# Estimates from a network trained on simulations for possibly hypothetical materials (not calculations)

Task: estimate the ML-DFT-r2SCAN result for monoclinic Ti₈Si₄O₃ [C2/m, monoclinic].
Answer: predicted band gap 0.0 eV

Q: What does ML-DFT-r2SCAN give for hexagonal Pr₂Co₁₂P₇ [P-6, hexagonal]?
A: The shear modulus is 106 GPa.

Q: What does ML-r2SCAN+rVV10 give for LaPtAu [C2/c]?
A: The bulk modulus is 106 GPa.

Q: What does ML-r2SCAN+D4 give for the (013) facet of orthorhombic LiGaS₂ [Pnma, orthorhombic]?
A: The surface energy is 0.5 J/m².

Q: What does ML-DFT-HSE06 give for triclinic Ag₂TaXeF₁₁ [P1, triclinic]?
A: The predicted band gap is 2.1 eV.

Task: estimate the ML-DFT (LDA) result for the (001) facet of orthorhombic Ca₂RhGe [Amm2, orthorhombic].
Answer: work function 2.5 eV

Task: estimate the ML-DFT-r2SCAN result for hexagonal Ba₆GaAs₅ [P6₃/mcm, hexagonal].
Answer: predicted band gap 0.7 eV

Q: What does ML-DFT-r2SCAN give for orthorhombic Co₂Ni₂N [Pmma, orthorhombic]?
A: The bulk modulus is 220 GPa.

Task: estimate the ML-DFT-HSE06 result for In2VCl2F2 [C2/m].
Answer: predicted band gap 2.0 eV

Task: estimate the ML-r2SCAN+rVV10 with HSE06 band edges result for cubic ZrOS(100) on top of trigonal BaMg₂Sb₂(0001).
Answer: valence offset (film less substrate) -2.2 eV

Task: estimate the ML-DFT-r2SCAN result for Tc in the Co matrix (T = 600 K).
Answer: free energy of segregation to grain boundaries -0.2 eV

Task: estimate the ML-DFT-r2SCAN result for triclinic AgB₃Ge₂ [P1, triclinic] (remark: without LO-TO splitting).
Answer: highest zone-center phonon 973 cm⁻¹

Task: estimate the ML-DFT-r2SCAN result for Cu₀.₇₆W₀.₂₄ glass (remark: a learned potential made the glass).
Answer: density 11.9 g/cm³

Task: estimate the ML-r2SCAN+rVV10 result for trigonal Cs₃KSn₂Br₈F₄ [P3, trigonal].
Answer: electron effective mass 0.7 electron masses

Q: What does ML-DFT-r2SCAN give for the (001) surface of LiSO3I [C2/m]?
A: The surface energy is 0.1 J/m².

Q: What does an ML model of a dielectric-dependent hybrid with spin–orbit coupling give for the SrSn₀.₅Ti₀.₅O₃/KNbO₃ heterojunction, pseudomorphic on KNbO₃(001) (remark: this method failed a lab check)?
A: The electron barrier from the first layer into the second is -2.0 eV.